Estimated by a model fitted to DFT

crystal	theory	remark	work of separation W$_{sep}$ [J m⁻²]
cubic ZnGa$_2$O$_4$(111)/orthorhombic Ag$_2$SeO$_4$(001)	ML-estimated r2SCAN+rVV10	-	1.46
cubic Rh(111)/tetragonal Ni$_2$B(110)	ML-estimated r2SCAN+rVV10	-	4.44
cubic Ni(100)/cubic NdCd(100)	ML-estimated r2SCAN+rVV10	-	3.92
Ca(001) on top of orthorhombic perovskite-type LaInO$_3$(100)	ML-estimated r2SCAN+rVV10	this method failed a lab check: a work of adhesion's change between two substrates	2.14
Cmcm SnSe(010) on Fm-3m Tl2PtCl6(100)	ML-estimated r2SCAN+rVV10	-	0.29
cubic PrB$_6$(111)/hexagonal K$_3$As(0001)	ML-estimated r2SCAN+rVV10	this method failed a lab check: work of separation	0.83
hexagonal Nb$_5$N$_6$(10$\bar{1}$2)/tetragonal KAgO(110)	ML-estimated r2SCAN+rVV10	this method failed a lab check: work of separation	1.44
Pm-3m Ti3AlN(100) on I4/m Ba2CaWO6(001)	ML-estimated r2SCAN+rVV10	this method failed a lab check: work of separation	2.94
cubic Pb(100)/tetragonal LaSF(101)	ML-estimated r2SCAN+rVV10	this method failed a lab check: work of separation	0.52
orthorhombic Ru$_5$Si$_3$(010)/cubic V$_3$Sn(100)	ML-estimated r2SCAN+rVV10	-	4.24
tetragonal IrO$_2$(101)/orthorhombic Y$_4$C$_5$(110)	ML-estimated r2SCAN+rVV10	-	3.25
orthorhombic V$_3$B$_4$(001)/cubic YIr$_2$(110)	ML-estimated r2SCAN+rVV10	-	4.84